Estimates from a network trained on simulations for possibly hypothetical materials (not calculations):

formula; space group; method; result
orthorhombic LaIn5CoCuPd4; Cmmm, no. 65; ML-r²SCAN; sunlight absorbed by an opaque piece 37.7 %
cubic NpFe4Rh; F-43m, no. 216; ML-r²SCAN; size of the spin polarisation at Fermi level 72.4 %